Estimates, from a fitted model

# ML-estimated volume per atom [Å^3]; ML-estimated Debye temperature [K]; ML-estimated point of fusion [K]
Co3Fe2Zn: 11.84 420 1444
Li5Pb2Sn4: 22.1 200 710
B2Sb2Sr: 22.2 280 1353
Sr2CaRuB6: 14.53 510 1939
Ba2AlSbO6: 12.67 520 2020
FeKMo2Se8: 26.0 160 985
Ag3F6H4N2Nb: 11.94 220 595
Y3AgC: 22.8 340 1622
K2NaVO2: 18.80 310 1109
Al2HfI7Pt10: 24.2 140 1238
Cu2MnO12Se: 15.39 230 491
Mg2NNa2O9V3: 12.20 500 1334
Na4SiTe4: 31.5 160 865
EuHO12V4: 12.95 380 1200
CFeH2NaO5 (#74): 10.26 440 831
Eu2Ge2S5: 23.8 250 1297
KCa2V3O10: 14.86 380 1256
BaClLaNb2O7: 15.50 360 1753
LiY2HO3: 11.42 500 1824
Ge4Li6MnN6O3: 10.91 560 1367
Ge6Pt4Sr: 18.43 220 1215
AgS4ScTi (#57): 19.95 290 1396
Al5O15Ti4 (#165): 9.73 780 1930
Al3As6Li8Rb: 19.31 370 1287
NbSiTa: 16.04 410 2782
As7HNa2O24Ta2: 14.10 340 1109
BaIn2N6Si2Sr: 14.35 440 1775
Fe0.423Ru0.6Sb: 18.13 300 1334
Ag7ClF4: 16.43 160 779
Na2H14C6S2Cu2O9: 10.26 320 526
Ca2Cu3RbS5: 20.6 280 1224
ZnC6H5SN9: 12.50 270 520